Neural-network predictions for real and hypothetical materials (not calculations):

- tetragonal AuHfPtSn [I-4m2, tetragonal]: ML-r²SCAN reflectivity (633 nm) 58.7 %
- rhombohedral AlBaIr2 [R3m, rhombohedral]: ML-r²SCAN reflectivity (633 nm) 47.3 %